{"formula": "Er2Mg42Ga3Au3", "sg": "P3m1", "case": "(10-10) surface", "xc": "ML-RPBE", "H adsorption energy (RPBE) [eV]": -0.28}
{"formula": "V6GeS2", "sg": "C2/m", "case": "neutral vacant S site, S-rich conditions", "xc": "ML-r²SCAN", "ΔE_f [eV]": 3.66}